Estimated by a model fitted to DFT

formula & space group & system & method & remark & result \\
\hline
zinc-blende SiGe & - & Bi atom occupying a Si site next to a vacant Ge site, an ordered alloy & surrogate HSE06 & shallow levels aren't counted & transition level above valence band (+1/0) 0.08 eV \\
HfO2 & Pca21 & C_O-Lu_Hf pair & surrogate HSE06 & shallow levels aren't counted & ε(+1/0) referenced to the valence band edge 3.17 eV \\